Learned estimates of DFT results for real and hypothetical materials (not calculations):

a-Ge–Sb–Te–Se (37 at.% Ge, 5 at.% Sb, 41 at.% Te and 17 at.% Se) / ML-r2SCAN with HSE06's shift (remark: a learned potential made the glass; this method failed a lab check) / estimated Tauc band gap 0.57 eV
a-Si–Sb–Se (21 at.% Si, 19 at.% Sb and 60 at.% Se) / ML-r2SCAN with HSE06's shift (remark: a learned potential made the glass; this method failed a lab check) / estimated Tauc band gap 1.76 eV
amorphous Si60In40 oxynitride with 62% N / ML-r2SCAN with HSE06's shift (remark: a learned potential made the glass; this method failed a lab check) / estimated Tauc band gap 3.07 eV
amorphous Al46Si37Ti11Ba6 oxide / ML-r2SCAN with HSE06's shift (remark: a learned potential made the glass; this method failed a lab check) / estimated Tauc band gap 4.56 eV
a-Si-Hf-O-N (cation ratio Si:Hf = 80:20, N/(N+O) = 0.34) / ML-r2SCAN with HSE06's shift (remark: a learned potential made the glass; this method failed a lab check) / estimated Tauc band gap 4.46 eV
a-Ge–Sb–S (20 at.% Ge, 41 at.% Sb and 39 at.% S) / ML-r2SCAN with HSE06's shift (remark: a learned potential made the glass; this method failed a lab check) / estimated Tauc band gap 0.57 eV
amorphous germanium zirconium silicon oxide (Zr/(Ge+Zr+Si) = 0.37, Si/(Ge+Zr+Si) = 0.21) / ML-r2SCAN with HSE06's shift (remark: a learned potential made the glass; this method failed a lab check) / estimated Tauc band gap 5.42 eV
amorphous Hf95Al5 oxynitride with 38% N / ML-r2SCAN with HSE06's shift (remark: a learned potential made the glass; this method failed a lab check) / estimated Tauc band gap 3.48 eV
amorphous P50Sr36Ca14 oxynitride with 6% N / ML-r2SCAN with HSE06's shift (remark: a learned potential made the glass; this method failed a lab check) / estimated Tauc band gap 6.19 eV
a-Si-Y-Al-O-N (cation ratio Si:Y:Al = 85:10:5, N/(N+O) = 0.4) / ML-r2SCAN with HSE06's shift (remark: a learned potential made the glass; this method failed a lab check) / estimated Tauc band gap 5.01 eV
a-BaTiWSiOx (Ba:Ti:W:Si = 42:41:11:6) / ML-r2SCAN with HSE06's shift (remark: a learned potential made the glass; this method failed a lab check) / estimated Tauc band gap 4.56 eV
amorphous Ge25Sb14Se61 / ML-r2SCAN with HSE06's shift (remark: a learned potential made the glass; this method failed a lab check) / estimated Tauc band gap 1.47 eV
amorphous B76Ba24 oxide / ML-r2SCAN with HSE06's shift (remark: a learned potential made the glass; this method failed a lab check) / estimated Tauc band gap 6.63 eV
a-BaHfOx (Ba:Hf = 62:38) / ML-r2SCAN with HSE06's shift (remark: a learned potential made the glass; this method failed a lab check) / estimated Tauc band gap 4.75 eV
amorphous aluminum boron oxide (Al0.84B0.16O1.5) / ML-r2SCAN with HSE06's shift (remark: a learned potential made the glass; this method failed a lab check) / estimated Tauc band gap 5.85 eV
a-SiTaOx (Si:Ta = 69:31) / ML-r2SCAN with HSE06's shift (remark: a learned potential made the glass; this method failed a lab check) / estimated Tauc band gap 5.34 eV
a-SiZrLaOx (Si:Zr:La = 70:21:9) / ML-r2SCAN with HSE06's shift (remark: a learned potential made the glass; this method failed a lab check) / estimated Tauc band gap 5.97 eV
a-GeP (atomic ratio Ge:P = 75:25) / ML-r2SCAN with HSE06's shift (remark: a learned potential made the glass; this method failed a lab check) / estimated Tauc band gap 0.56 eV
a-SiPLaCaOx (Si:P:La:Ca = 61:16:13:10) / ML-r2SCAN with HSE06's shift (remark: a learned potential made the glass; this method failed a lab check) / estimated Tauc band gap 6.76 eV
a-Zr-Si-Sn-O-N (cation ratio Zr:Si:Sn = 65:22:13, N/(N+O) = 0.45) / ML-r2SCAN with HSE06's shift (remark: a learned potential made the glass; this method failed a lab check) / estimated Tauc band gap 3.21 eV
a-NbHfOx (Nb:Hf = 54:46) / ML-r2SCAN with HSE06's shift (remark: a learned potential made the glass; this method failed a lab check) / estimated Tauc band gap 4.28 eV
amorphous tantalum bismuth oxide (Bi/(Ta+Bi) = 0.05) / ML-r2SCAN with HSE06's shift (remark: a learned potential made the glass; this method failed a lab check) / estimated Tauc band gap 4.59 eV
amorphous yttrium lanthanum gallium oxide (La/(Y+La+Ga) = 0.35, Ga/(Y+La+Ga) = 0.22) / ML-r2SCAN with HSE06's shift (remark: a learned potential made the glass; this method failed a lab check) / estimated Tauc band gap 5.00 eV
amorphous Hf50Nb45Ir5 oxide / ML-r2SCAN with HSE06's shift (remark: a learned potential made the glass; this method failed a lab check) / estimated Tauc band gap 4.14 eV